Machine-learning estimates for known or invented materials (not first-principles results).

Formula, Space group, Theory, Interband contribution to ε_2 at 2 eV
monoclinic Sc4InTe4 (scandium indium telluride), "C2/m, no. 12", ML-r2SCAN meta-GGA, 10.9
monoclinic Zr2InSe (zirconium indium selenide), "P21/m, no. 11", ML-r2SCAN meta-GGA, 17.7
tetragonal Zr2Pd3Au3 intermetallic, "P4mm, no. 99", ML-r2SCAN meta-GGA, 16.9
monoclinic Ca5Zn2B5Ru3, "C2/m, no. 12", ML-r2SCAN meta-GGA, 11.3
monoclinic Ta2VGa intermetallic, "C2/m, no. 12", ML-r2SCAN meta-GGA, 24.9
orthorhombic LaRh6Cu6 intermetallic, "Immm, no. 71", ML-r2SCAN meta-GGA, 22.7
Zr3ErN4, Cmmm, ML-r2SCAN meta-GGA, 0.74
cubic Sc3MgCu8 intermetallic, "I213, no. 199", ML-r2SCAN meta-GGA, 15.5
Ra2Ti6Bi4O7, Pmma, ML-r2SCAN meta-GGA, 9.0
monoclinic Y6InO5 (yttrium indium oxide), "C2/m, no. 12", ML-r²SCAN+rVV10, 11.1
orthorhombic Nb4Mn3Ru intermetallic, "Pmmm, no. 47", ML-r2SCAN meta-GGA, 42.9
tetragonal YPd15Bi4 intermetallic, "P4/mmm, no. 123", ML-r2SCAN meta-GGA, 32.4